Surrogate-model predictions

germanium oxide (P42/mnm), antimony interstitial migration, rutile, net charge +5
functional: surrogate r2SCAN
migration barrier: 2.1 eV